Surrogate-model predictions

Cu3NbSe4(100) (P-43m) covered by Re(10-11) (P63/mmc); surrogate r²SCAN+rVV10 (remark: this method failed a lab check: work of separation); work of separation per unit area 2.1 J/m^2
YNi2(100) (Fd-3m) covered by TmMg(100) (Pm-3m); surrogate r²SCAN+rVV10; work of separation per unit area 2.9 J/m^2
ZrSi(001) (Cmcm) covered by Ta2C(10-10) (P-3m1); surrogate r²SCAN+rVV10; work of separation per unit area 4.3 J/m^2
BaO2(001) (I4/mmm) covered by KMgH3(100) (Pm-3m); surrogate r²SCAN+rVV10; work of separation per unit area 0.3 J/m^2
ZrN(100) (Fm-3m) covered by HfB12(100) (Fm-3m); surrogate r²SCAN+rVV10; work of separation per unit area 2.9 J/m^2
Fddd TiSi2(111) on I4/mmm KrF2(101); surrogate r²SCAN+rVV10 (remark: this method failed a lab check: work of separation); work of separation per unit area 3.7 J/m^2
Mo3Ga(100) (Pm-3n) covered by LuMg(100) (Pm-3m); surrogate r²SCAN+rVV10; work of separation per unit area 3.5 J/m^2
Pd(111) on AlPO4(10−12) (berlinite structure); surrogate r²SCAN+rVV10 (remark: this method failed a lab check: a work of adhesion's change between two substrates); interface separation energy 0.6 J/m^2
MgNb2O6(100) (Pbcn) covered by AgCoO2(0001) (P63/mmc); surrogate r²SCAN+rVV10; work of separation per unit area 1.6 J/m^2
Fm-3m Cu(100) on P21212 Pd7Se4(110); surrogate r²SCAN+rVV10; work of separation per unit area 2.6 J/m^2
Pm-3m ZrRu(100) on F-43m SiGe(110); surrogate r²SCAN+rVV10 (remark: this method failed a lab check: work of separation); work of separation per unit area 4.4 J/m^2
PbBrF(001) (P4/nmm) covered by Sm2O2Te(103) (I4/mmm); surrogate r²SCAN+rVV10; work of separation per unit area 0.5 J/m^2
ZnF2(110) (P42/mnm) covered by CdTe(110) (F-43m); surrogate r²SCAN+rVV10; work of separation per unit area 0.6 J/m^2
Ge2Sb2Te5(0001) (P-3m1) covered by FeAl6(001) (Cmcm); surrogate r²SCAN+rVV10 (remark: this method failed a lab check: work of separation); work of separation per unit area 0.9 J/m^2
BaF2(110) (Fm-3m) covered by Lu(0001) (P63/mmc); surrogate r²SCAN+rVV10 (remark: this method failed a lab check: work of separation); work of separation per unit area 1 J/m^2
ThGe(100) (Fm-3m) covered by AcH2(110) (Fm-3m); surrogate r²SCAN+rVV10; work of separation per unit area 1.3 J/m^2